Neither calculated nor measured, every value below is a machine-learned model's estimate of what the named method would find. Some random noise has been added.

The neutral-state binding energy obtained with surrogate HSE06 for the Ag interstitial and interstitial Li in adjacent positions in the SiGe, ordered as zinc blende (the real alloy is random) lattice is about 0.5 eV.
The table lists the surrogate HSE06 binding energy of the added interstitial for the complex formed when one Hf atom in an interstitial position joins the dopant-decorated vacancy CV in Ge (remark: all defects neutral) as 4.54 eV.
The surrogate HSE06 data give the defect-pair binding energy for the nearest-neighbour configuration of an extra Nb atom between lattice sites and a single Cr atom replacing Si in Si (Fd-3m) (remark: all defects neutral) as 2.43 eV.
In this work, the attachment energy (one extra neutral interstitial joining a neutral cluster, positive if bound) for the complex formed when an extra B atom between lattice sites joins a cluster of two Ge substituted next to a vacancy in silicon at the surrogate HSE06 level is 7.1 eV.
Within the surrogate HSE06 approximation, the neutral-interstitial binding energy for the Ru interstitial bound to the Al2V cluster in silicon takes the value 2.73 eV.
What does surrogate HSE06 give for the pair binding energy (energy of the isolated neutral defects minus that of the neutral pair) of the La-on-Ge substitution in the first coordination shell of P at a site normally held by Si in SiGe (F-43m)? 2.3 eV.
The table lists the surrogate HSE06 total neutral-cluster binding energy for a vacancy decorated with two Ga on adjacent substitutional sites in Ge (Fd-3m) as 1.35 eV.
Question: For SiGe, ordered as zinc blende (the real alloy is random) with the C_i defect sitting right next to one Al atom in an interstitial position, what is the binding energy (energy released when two neutral defects form a neutral pair) in surrogate HSE06? Answer: 1.9 eV.
System: a dopant-vacancy complex of composition AlV in silicon with interstitial Mo attached (remark: all defects neutral); functional: surrogate HSE06; interstitial-to-cluster binding energy: 2.48 eV.
Q: What is the surrogate HSE06 incremental interstitial binding energy for an interstitial Ti atom added to a vacancy decorated with one Ga on adjacent substitutional sites in Ge (remark: all defects neutral)? A: 3.0 eV.
For the Mn interstitial attached to the Sn3V cluster in germanium, the attachment energy (one extra neutral interstitial joining a neutral cluster, positive if bound) at the surrogate HSE06 level of theory is 2.12 eV.
As for the Mn_i defect added to the N4V cluster in silicon, the capture energy (drop in energy on adding one neutral interstitial to the neutral cluster) with surrogate HSE06 comes out at about 0.7 eV.
